{"formula": "SnNi2Ti2Si", "sg": "Pm", "case": "B substituting for Si (BSi), in the growth that favours it most", "xc": "ML-r²SCAN with HSE06 band edges", "remark": "further charges may be stable", "defect formation energy ΔHD,q (q = -1, EF = EV) [eV]": 3.1}
{"formula": "BaSr7As7PO20", "sg": "Pc", "case": "As vacancy, in the growth that favours it most", "xc": "ML-r²SCAN with HSE06 band edges", "remark": "further charges may be stable", "defect formation energy ΔHD,q (q = -1, EF = EV) [eV]": 4.8}